Surrogate-model predictions

Within surrogate HSE06, As substituting for C in the first coordination shell of a single C atom replacing Si in 4H-SiC is found to have a Fermi-level-dependent binding energy at the conduction band's bottom of 1.47 eV. A C_O substitution paired with In on the Si site in zircon-type HfSiO4 was studied in estimated HSE06, where its stabilization energy of the pair in C_O(+6) + In_Si(-1) → C_O–In_Si(+5) equals 3.83 eV. Within ML-predicted HSE06, the Li interstitial and Fe at an interstitial site side by side in monoclinic HfO2 is found to have an energy released by the reaction Fe_i(0) + Li_i(+1) → Fe_i–Li_i(+1) of 0.21 eV. Ni(Al) diffusing via V(Al) in the -2 charge state in α-Al2O3 was studied in ML-predicted r2SCAN, where its hopping barrier for long-range diffusion equals 2.54 eV. Within surrogate HSE06, the first-neighbour pair formed by Ti at a site normally held by Ga and an extra N atom between lattice sites in β-Ga2O3 is found to have a binding energy, neutral complex from neutral partners of 1.75 eV. Interstitial hydrogen diffusion in BAs in F-43m (zinc-blende, charge -1) was studied in ML-predicted r2SCAN, where its energy barrier for diffusion (excluding formation) equals 1.08 eV. A vacancy left by a missing La atom directly beside Be on the La sublattice in A-type La2O3 was studied in ML-predicted HSE06, where its binding energy of the pair in charge state -2 equals 0.51 eV. Within ML-predicted HSE06, a Cl_O substitution next to Re in place of one Ti atom in anatase TiO2 (remark: shallow levels aren't counted) is found to have a ε(+1/0) referenced to the valence band edge of 3.61 eV. The nearest-neighbour pair of a single F interstitial and the H_i defect in C in Fd-3m was studied in ML-estimated HSE06, where its binding energy (positive if they attract) (F_i(-1) + H_i(-1) → F_i–H_i(-2)) equals -0.6 eV. O migration by the vacancy mechanism in TiSi2 in Fddd (C54, on Si's site, paired with a vacancy of Si) was studied in estimated r2SCAN, where its migration energy equals 1.2 eV. Within ML-predicted HSE06, the interstitial Ru atom in charge state +4 in Y3Al5O12 in Ia-3d (garnet) is found to have a hopping barrier for long-range diffusion of 1.52 eV. Within ML-estimated HSE06, a complex of substitutional Na on the Zr sublattice and a N atom at an interstitial site in monoclinic ZrO2 in P21/c is found to have a binding energy (positive if they attract) (Na_Zr(+1) + N_i(+2) → Na_Zr–N_i(+3)) of 1.82 eV.